Properties predicted by machine learning (not simulated directly)

At the ML-r²SCAN level, the amorphous SiO₂/crystalline WZrN₂ interface (remark: a learned potential made the glass) shows a work of separation W_sep without relaxation of 0.83 J/m². According to ML-r²SCAN, the neutral Ca vacancy (V_Ca) in Li₂Ca₈O₉ [R3̄m, No. 166] (under calcium-rich conditions) has an energy of formation of 8.26 eV.